ML-HSE06+SOC predicts that the Al₀.₀₆₂₅Ga₀.₉₃₇₅Sb/Al₀.₁₂₅Ga₀.₈₇₅Sb interface, strained to CdTe (001) (remark: this method failed a lab check) has a conduction-band edge of Al₀.₁₂₅Ga₀.₈₇₅Sb above that of Al₀.₀₆₂₅Ga₀.₉₃₇₅Sb of 0.07 eV.